crystal, theory, remark, ideal work of separation [J/m^2]
Fm-3m Au(111) on P-4m2 InGaP2(100) [zincblende (110)], ML-r2SCAN+rVV10, this method failed a lab check, 1.43
"Pnma TiSi(210) on Fm-3m VN(100), fit 2", ML-r2SCAN+rVV10, this method failed a lab check, 1.77
CaTi2O4 (001)/NiWO4 (120), ML-r2SCAN+rVV10, this method failed a lab check, 1.99
ZrTe2 (0001)/RuP2 (101), ML-r2SCAN+rVV10, this method failed a lab check, 0.82